Surrogate-model predictions for known or invented materials (not calculations):

With ML-r2SCAN meta-GGA, we obtain for BaMgZn in Immm a product of resistivity and mean free path of 20.7 ×10⁻¹⁶ Ω m².
Calculations on V₅CN₄ in P6̄m2 with ML-r2SCAN meta-GGA yield a F_vib(100 K) of 86.5 meV/atom.
With ML-r2SCAN meta-GGA, we obtain for GdCo30Ge3B11 in P6/mmm a spectral reflectance R(λ) at 650 nm of 57.6 %.
Calculations on Pd₆Au₂Zn in C2/m with ML-r2SCAN meta-GGA yield a density of states at the Fermi level with spin-orbit coupling of 0.83 per eV per atom.
With ML-r2SCAN meta-GGA, we obtain for MgPd₄Cu in C2/m a real part of the dielectric function at 633 nm of -7.8.
With ML-r2SCAN meta-GGA, we obtain for YGeSbO₆ in P312 a sub-gap reflectivity R of 0.098.
With ML-r2SCAN meta-GGA, we obtain for CrCo₂Zn₉ in P4/mmm a spin polarisation of the current of 36 %.
With ML-r²SCAN+rVV10, we obtain for BaHgGeSe₄ in Ama2 (temp. 300 K) a wave-like tunneling share of κ_L in percent of 18.0.
Calculations on a (100) slab of Nb₃NiSi₂ in Cmcm with ML-r2SCAN meta-GGA yield an isotropic surface stress f (tensile positive) of 2.20 N/m.
With ML-r²SCAN+U shifted to the HSE06 gap, we obtain for Cs₂KSrMo₂F₁₂ in Fm3̄m a n(589 nm) of 1.51.
Calculations on CaHZrF₃ in P2₁/m with ML-r²SCAN shifted to the HSE06 gap yield a theoretical maximum power conversion efficiency of a 0.5 μm thick solar cell from direct absorption of 19.7 %.
Calculations on Li₃Bi₂TiS₆ in C2/m with ML-r2SCAN meta-GGA yield a valence-band density-of-states effective mass of 8.5 mₑ.
Calculations on the InAs₁₋ₓPₓ (x = 0.9375)/In₀.₁₂₅Ga₀.₈₇₅As₀.₄₃₇₅Sb₀.₅₆₂₅ heterojunction (substrate: GaSb(001)) with ML-HSE06+SOC yield an estimated bandgap of In₀.₁₂₅Ga₀.₈₇₅As₀.₄₃₇₅Sb₀.₅₆₂₅ of 0.315 eV.
Calculations on BaIr₂Al₉ in P6/mmm with ML-r2SCAN meta-GGA yield a C_abs/V of a small sphere in water (700–1350 nm) of 3.10 μm²/μm³.
Calculations on Sc₆AgGe₂ in P6̄2m with ML-r2SCAN meta-GGA yield a largest principal plasma frequency of 3.66 eV.
Calculations on Mg3Ce2TiN6 in C2/m with ML-r2SCAN meta-GGA yield a valence-band separation E_v1 − E_v2 within the VBM spin channel of 0.022 eV.
With ML-r2SCAN meta-GGA, we obtain for NiCu₃Si₄ in P2₁/m a widest phononic band gap of 13 1/cm.
Calculations on Na₄AgTeO₆ in C2/c with ML-r2SCAN meta-GGA yield a centroid of the phonon DOS of 309 1/cm.
Calculations on Y4Te3Se3 in Cm with ML-optB86b-vdW yield a net magnetic moment μ of 0.000 μB per atom.
Calculations on Sc₃Mg₂Ir in P3̄m1 with ML-r2SCAN meta-GGA yield a spectral reflectance R(λ) at 633 nm of 54.2 %.
With ML-r²SCAN with HSE06 band edges, we obtain for Ni on Zn's site in ScZnAsO in P4/nmm (in the growth that favours it most) (remark: further charges may be stable) a formation energy (charge +2, Fermi level at VBM) of 1.28 eV.
Calculations on SrCu₃Mn₄O₁₂ in Im3̄ with ML-r²SCAN+U yield a F_vib(100 K) of 69.3 meV/atom.
With ML-r²SCAN shifted to the HSE06 gap, we obtain for YBaF₅ in Immm a static electronic birefringence of 0.0229.
With ML-r2SCAN meta-GGA, we obtain for Ca₆Ag₂Cd in Immm an elastic modulus (E) of 29.8 GPa.